Estimated by a model fitted to DFT

Q: What does estimated HSE06 give for the niobium–zinc complex (Nb_{In}–Zn_{In}) in bixbyite In2O3 (remark: shallow levels aren't counted)?
A: The transition level above valence band (+2/+1) is 0.19 eV.